Surrogate-model predictions

Co(10-11) [P6<sub>3</sub>/mmc]/Ca<sub>2</sub>Si(100) [Pnma]
functional: ML-predicted r2SCAN+rVV10
remark: this method failed a lab check: work of separation
work of interfacial separation: 2.1 J m⁻²

Tb<sub>2</sub>O<sub>2</sub>Te(103) [I4/mmm]/TiNiSn(110) [F-43m]
functional: ML-predicted r2SCAN+rVV10
work of interfacial separation: 1.55 J m⁻²

PdCu<sub>3</sub>(111) [Pm-3m]/ZrTe<sub>2</sub>(0001) [P-3m1]
functional: ML-predicted r2SCAN+rVV10
work of interfacial separation: 1.22 J m⁻²

Al(001) on MoSi<sub>2</sub>(101)
functional: ML-predicted r2SCAN+rVV10
remark: this method has passed no lab check, and failed one on pairs that react
work of separation (WoS): 2.69 J m⁻²

Cmcm ZrGe2(001) on Im-3m Mo(110)
functional: ML-predicted r2SCAN+rVV10
work of interfacial separation: 3.73 J m⁻²

GaAs(111)B [F-43m]/Mg<sub>2</sub>Sn(111) [Fm-3m]
functional: ML-predicted r2SCAN+rVV10
work of interfacial separation: 1.28 J m⁻²

Al(111) [Fm-3m]/RbTbS<sub>2</sub>(10-14) [R-3m]
functional: ML-predicted r2SCAN+rVV10
remark: this method failed a lab check: work of separation
work of interfacial separation: 0.62 J m⁻²

Ce(111) on NiGe(210) (MnP structure)
functional: ML-predicted r2SCAN+rVV10
remark: this method has passed no lab check, and failed one on pairs that react
work of separation (WoS): 3.03 J m⁻²

VB(010) [Cmcm]/FeGa<sub>3</sub>(001) [P4<sub>2</sub>/mnm]
functional: ML-predicted r2SCAN+rVV10
remark: this method failed a lab check: work of separation
work of interfacial separation: 4.03 J m⁻²

TmMg(110) [Pm-3m]/Ti<sub>5</sub>Si<sub>3</sub>(10-11) [P6<sub>3</sub>/mcm]
functional: ML-predicted r2SCAN+rVV10
work of interfacial separation: 2.62 J m⁻²

P63/mmc Zn(0001) on P21212 Pd7Se4(010)
functional: ML-predicted r2SCAN+rVV10
work of interfacial separation: 2.19 J m⁻²

I41/amd Mo2N(001) on F-43m CdSe(100)
functional: ML-predicted r2SCAN+rVV10
remark: this method failed a lab check: work of separation
work of interfacial separation: 1.88 J m⁻²

P63/mmc Na3Sb(0001) on Imm2 SrSi6N8(010)
functional: ML-predicted r2SCAN+rVV10
work of interfacial separation: 0.75 J m⁻²

YGa<sub>2</sub>(10-11) [P6/mmm]/CaZrO<sub>3</sub>(001) [Pnma]
functional: ML-predicted r2SCAN+rVV10
remark: this method failed a lab check: work of separation
work of interfacial separation: 1.35 J m⁻²

TaC(100) [Fm-3m]/BaTe(100) [Fm-3m]
functional: ML-predicted r2SCAN+rVV10
remark: this method failed a lab check: work of separation
work of interfacial separation: 0.71 J m⁻²

PtTe<sub>2</sub>(0001) [P-3m1]/IrO<sub>2</sub>(101) [P4<sub>2</sub>/mnm]
functional: ML-predicted r2SCAN+rVV10
work of interfacial separation: 0.86 J m⁻²

LuIr<sub>2</sub>(100) [Fd-3m]/ZrN(100) [Fm-3m]
functional: ML-predicted r2SCAN+rVV10
work of interfacial separation: 2.93 J m⁻²

Fd-3m MgSc2S4(100) on Fd-3m Ca2Ta2O7(100)
functional: ML-predicted r2SCAN+rVV10
work of interfacial separation: 1.89 J m⁻²

BaAg<sub>5</sub>(11-21) [P6/mmm]/CaZnF<sub>4</sub>(001) [I4<sub>1</sub>/a]
functional: ML-predicted r2SCAN+rVV10
remark: this method failed a lab check: work of separation
work of interfacial separation: 0.8 J m⁻²

Fm-3m Au(100) on Pnma PtSi(011)
functional: ML-predicted r2SCAN+rVV10
work of interfacial separation: 2.45 J m⁻²

R-3m KLaS2(10-14) on I-42d CuGaS2(101)
functional: ML-predicted r2SCAN+rVV10
work of interfacial separation: 0.62 J m⁻²

W(100) [Pm-3n]/Al(111) [Fm-3m]
functional: ML-predicted r2SCAN+rVV10
work of interfacial separation: 4.27 J m⁻²

Ir(001) on LaAlO<sub>3</sub>(10−14)
functional: ML-predicted r2SCAN+rVV10
remark: this method failed a lab check: a work of adhesion's change between two substrates
work of separation (WoS): 1.76 J m⁻²

P213 CoSi(100) on Pm-3m ZrRh3(100)
functional: ML-predicted r2SCAN+rVV10
work of interfacial separation: 4.26 J m⁻²